{"compound": "Sr₂NaAl", "space_group": "Cc", "method": "ML-r2SCAN", "highest plasma frequency [eV]": 1.63}
{"compound": "Hf2Au8Ge", "space_group": "Immm", "method": "ML-r2SCAN", "highest plasma frequency [eV]": 4.86}
{"compound": "Sr₂Au₃In₅", "space_group": "Cmc2₁", "method": "ML-r2SCAN", "highest plasma frequency [eV]": 4.60}
{"compound": "NiAg₈N", "space_group": "R3̄m", "method": "ML-r2SCAN", "highest plasma frequency [eV]": 4.88}